Crystal & Space group & Method & ρ$_0$ × λ [×10⁻¹⁶ Ω m²] \\
\hline
CaMn$_2$GaSn & Cmcm, #63 & ML-r2SCAN & 35.1 \\
In2IrCo & P4/mmm & ML-r2SCAN & 17.5 \\
Y$_3$IrGa$_3$GeSi & P$\bar{6}$, #174 & ML-r2SCAN & 31.8 \\
CaPd$_5$Ga$_7$ & Imm2, #44 & ML-r2SCAN & 19.6 \\
Sr$_8$IrSi$_2$ & C2/m, #12 & ML-r2SCAN & 61.4 \\
Y$_4$GeGa$_3$ & Pmm2, #25 & ML-r2SCAN & 23.9 \\
Ba$_2$Pt$_5$Sb & I4mm, #107 & ML-r2SCAN & 28.5 \\
PbY5Te4 & I4/m & ML-r2SCAN & 18.6 \\
SrLaNi4 & F-43m & ML-r2SCAN & 14.8 \\
La$_2$Nb$_3$Zn$_3$Fe$_{15}$Cu$_3$ & P$\bar{6}$2m, #189 & ML-r2SCAN & 22.7 \\
La$_2$CuIn & P4/mmm, #123 & ML-r2SCAN & 15.3 \\
Ca$_8$Ni$_2$O & Cm, #8 & ML-r2SCAN & 33.0 \\
Cu$_6$Ge$_3$PAu$_2$ & P2$_1$/c, #14 & ML-r2SCAN & 14.9 \\
Sc3MnC3 & Cmcm & ML-r2SCAN & 29.1 \\
Ti$_3$Zn$_6$InFeNi$_{13}$ & I4/mmm, #139 & ML-r2SCAN & 18.6 \\
Y$_6$PdIn$_2$ & P$\bar{6}$2m, #189 & ML-r2SCAN & 25.5 \\
GaAs$_4$Se$_4$S$_4$ & R$\bar{3}$m, #166 & ML-r2SCAN & 64.7 \\
Sc$_{17}$SnB$_{36}$ & R$\bar{3}$m, #166 & ML-r2SCAN & 19.4 \\
SmNb$_{10}$Ga$_2$N$_8$ & Cmcm, #63 & ML-r2SCAN & 20.7 \\
Hf$_2$ZrNi$_4$Sb$_4$ & Pm, #6 & ML-r2SCAN & 71 \\
LaOsSc3 & Cmmm & ML-r2SCAN & 23.0 \\
ordered FeCo$_2$Sn$_{0.5}$Ge$_{0.5}$ & P4/mmm, #123 & ML-r2SCAN & 15.0 \\
Ti$_5$Zn$_2$Al$_5$ & C2/m, #12 & ML-r2SCAN & 28.8 \\
Mg$_2$Ti$_4$Zn$_2$Pd & R$\bar{3}$m, #166 & ML-r2SCAN & 27.8 \\
HgIn6S4 & P-1 & ML-r2SCAN+rVV10 & 40.9 \\
BaIn$_3$Ni$_2$Sn$_2$AsIr$_6$ & C2/m, #12 & ML-r2SCAN & 24.7 \\
La$_4$ZnAl$_3$ & P4/mmm, #123 & ML-r2SCAN & 23.9 \\
Mg$_8$RhBi$_2$ & C2/m, #12 & ML-r2SCAN & 25.7 \\
Mg4Co3Ni & P4/mmm & ML-r2SCAN & 16.1 \\
MgNi2Bi4 & Cmcm & ML-r2SCAN+rVV10 & 22.0 \\
Sr$_2$MgCoGe$_6$ & P$\bar{3}$m1, #164 & ML-r2SCAN & 26.7 \\
Cu$_{15}$Al$_4$Zn & P4/mmm, #123 & ML-r2SCAN & 7.9 \\